Estimates for ideal, clean interfaces

[ML-estimated r2SCAN+rVV10] cubic GaAs(111)A/cubic ZnS(111)A interface: separation work = 0.98 J/m^2
[ML-estimated r2SCAN+rVV10] tetragonal Hf2Ge(112)/cubic ScPt(111) interface: separation work = 3.21 J/m^2
[ML-estimated r2SCAN+rVV10] Ce(001) bonded to TiO2(101) (rutile structure) (remark: this method failed a lab check: a work of adhesion's change between two substrates): ideal work of separation (W_sep) = 2.45 J/m^2
[ML-estimated r2SCAN+rVV10] cubic LaRu2(110)/cubic GaN(110) interface (remark: this method failed a lab check: work of separation): separation work = 2.89 J/m^2
[ML-estimated r2SCAN+rVV10] Li(110) on ZrC(001) (rock salt structure) (remark: this method has passed no lab check, and failed one on pairs that react): ideal work of separation (W_sep) = 1.6 J/m^2
[ML-estimated r2SCAN+rVV10] trigonal TiSe2(0001)/NaCl-type LaBi(100) interface: separation work = 0.76 J/m^2
[ML-estimated r2SCAN+rVV10] orthorhombic SrSn(010)/rhombohedral InGaZnO4(11-20) interface (remark: this method failed a lab check: work of separation): separation work = 1.29 J/m^2
[ML-estimated r2SCAN+rVV10] η′-Cu6Sn5(110)/orthorhombic Ca3VN3(001) interface (remark: this method failed a lab check: work of separation): separation work = 1.55 J/m^2
[ML-estimated r2SCAN+rVV10] face-centered cubic Ag(111)/orthorhombic IrGe(001) interface: separation work = 2.05 J/m^2
[ML-estimated r2SCAN+rVV10] bcc Li(110)/Ruddlesden-Popper Ba2ZrS4(001) interface (remark: this method failed a lab check: work of separation): separation work = 0.87 J/m^2
[ML-estimated r2SCAN+rVV10] R-3m Bi4Se3(0001) on P21/m Ir4Si5(10-1): separation work = 1.08 J/m^2
[ML-estimated r2SCAN+rVV10] TiSi2(010) (Cmcm)/fcc Rh(100) interface: separation work = 5.58 J/m^2
[ML-estimated r2SCAN+rVV10] Co(0001) bonded to ScN(001) (rock salt type) (remark: this method failed its lab check): ideal work of separation (W_sep) = 1.94 J/m^2
[ML-estimated r2SCAN+rVV10] cubic V3Sb(100)/tetragonal Ni2B(110) interface: separation work = 4.35 J/m^2
[ML-estimated r2SCAN+rVV10] C2/m Pt3Si(110) on Pm-3m MgAg(111): separation work = 2.96 J/m^2
[ML-estimated r2SCAN+rVV10] L21 Co2FeAl(111)/cubic TiRu(110) interface: separation work = 4.33 J/m^2
[ML-estimated r2SCAN+rVV10] trigonal PtSe2(0001)/orthorhombic ZrGe2(001) interface: separation work = 0.79 J/m^2
[ML-estimated r2SCAN+rVV10] hexagonal Ru(10-11)/bcc Li(110) interface: separation work = 2.68 J/m^2
[ML-estimated r2SCAN+rVV10] Im-3m Ta(100) on Fm-3m YSe(100): separation work = 1.76 J/m^2
[ML-estimated r2SCAN+rVV10] P4/mmm CuAu(110) on Im-3m Fe(111): separation work = 3.11 J/m^2
[ML-estimated r2SCAN+rVV10] P4/mmm FeNi(001) on P-4m2 AlGaAs2(001) [zincblende (100)] (remark: this method failed a lab check: work of separation): separation work = 2.27 J/m^2
[ML-estimated r2SCAN+rVV10] antiperovskite Ti3InN(100)/half-Heusler DyNiSb(100) interface (remark: this method failed a lab check: work of separation): separation work = 2.63 J/m^2
[ML-estimated r2SCAN+rVV10] P63/mmc CrSb(0001) on Fd-3m C(111) (remark: this method failed a lab check: work of separation): separation work = 3.97 J/m^2
[ML-estimated r2SCAN+rVV10] orthorhombic Nb2B3(111)/hexagonal Zn(0001) interface: separation work = 2.33 J/m^2